Estimated by a model fitted to DFT

ML-predicted r2SCAN+rVV10 run on Fd-3m HfW2(100) on Fm-3m Ni(111) finished: work of separation = 4.63 J/m2
ML-predicted r2SCAN+rVV10 run on P63/mmc ruthenium(10-11)/I4/mmm titanium hydride (101) interface finished: work of separation = 3.84 J/m2